ML estimates for known or invented materials.

Compound  Space group  System  Functional  Remark  Result
Sn  I4_1/amd  isolated P solute atom  ML-r2SCAN  -  solution enthalpy referenced to the pure solute element 0.60 eV
Pnma ThS2(011) on P-4m2 AlInAs2(100) [zincblende (110)], fit 2  -  -  ML-r2SCAN+rVV10  this method failed a lab check  work of separation W_sep 0.83 J m⁻²
LuUSbN2  I4mm  -  ML-r2SCAN  -  predicted band gap 0.00 eV
Ba4NiRe2O12  R-3m  -  ML-r2SCAN  -  E_form -2.53 eV per atom
Pu2SnGeSe4  P21/m  -  ML-r2SCAN+rVV10  -  hole effective mass 0.98 m₀
Ba3MgSi2O8  Fd-3  temperature: 300  ML-r2SCAN  -  isotopically pure average lattice thermal conductivity at 300 K (r2SCAN, BTE) 1.57 W m⁻¹ K⁻¹
YAg on diamond(110)  -  -  ML-r2SCAN  -  interface energy E_int 3.18 J m⁻²
Rb2U2ZnS6  P4_2/mnm  -  ML-r2SCAN  -  hole effective mass 8.6 m₀
Zr5Ga2Bi  Cccm  -  ML-r2SCAN  -  ω_p 2.53 eV
In0.375Ga0.625As0.875Sb0.125/Al0.25In0.75As heterojunction grown on InP(001)  -  -  ML-HSE06 + SOC  this method failed a lab check  E_v(In0.375Ga0.625As0.875Sb0.125) - E_v(In0.75Al0.25As) 0.23 eV
Al2TeS2(110) slab  I4_1md  from the bulk band edges  ML-HSE06  -  ionization potential 6.09 eV
MgF2(101) covered by Xe(110)  -  -  ML-r2SCAN+rVV10 with HSE06 band edges  -  E_v(Xe) - E_v(MgF2) 2.56 eV
PtN2S2  C2/m  B_N center  ML-r2SCAN+rVV10 with HSE06 band edges  further charges may be stable  (+1/0) defect level above the top of the valence band 1.08 eV
Cu(111) bonded to InTaO4(010)  -  -  ML-r2SCAN+rVV10 with HSE06 band edges  -  Schottky barrier Φ_n 1.98 eV
IrMg2H4  P-1  -  ML-HSE06  -  predicted band gap 1.49 eV
YMn7GaPd12  R3m  -  ML-r2SCAN  -  predicted band gap 0.00 eV
LiCu5V3O13  Pmm2  -  ML-r2SCAN+U  -  K_0 78 GPa
Ba4Nb2O9  Cc  V_Ba center, under the most favorable growth conditions for the defect  ML-r2SCAN with HSE06 band edges  further charges may be stable  ΔH_f (E_F = E_VBM + E_g/2) 0.41 eV
CaAgInS3  P2_1/m  V_Ca center, under the most favorable growth conditions for the defect  ML-r2SCAN with HSE06 band edges  further charges may be stable  ΔH_f (E_F = E_VBM + E_g/2) 0.07 eV
InGaAs2  P-4m2  Fe on Ga's site  ML-r2SCAN+rVV10 with HSE06 band edges  further charges may be stable  (0/−1) defect level above the top of the valence band 0.45 eV
La2Ga2CuAu  C2/m  -  ML-r2SCAN  -  predicted band gap 0.00 eV
Ga16Al16BiAs31(112) slab  Fmm2  -  ML-r2SCAN  -  surface formation energy 0.78 J m⁻²
Zr4AuZnC2  P2/m  -  ML-r2SCAN  -  ω_p 3.18 eV
arsenene monolayer contacted by Ir(100)  -  -  ML-r2SCAN+rVV10  -  ideal work of separation (unrelaxed) 2.55 J m⁻²